A neutral barium vacancy in tetragonal Ba2PtH4 (space group #139) was studied in ML-r2SCAN+rVV10, where its M_tot(with vacancy) − M_tot(pristine) equals 0.01 μB.
Within ML-r2SCAN, a neutral copper vacancy in rhombohedral Fe4Cu8Ga3Si (space group #166) is found to have a M_tot(with vacancy) − M_tot(pristine) of 0.06 μB.